# Properties predicted by machine learning for materials that may not exist (not simulated directly)

1. Ta35Nb5Al7MoW32 [Cmm2, no. 35]: ML-r²SCAN average volume per atom 16.9 Å3/atom
2. Ni2Zn2Ba [I4/mmm]: ML-r²SCAN reflectivity (650 nm) 57.0 %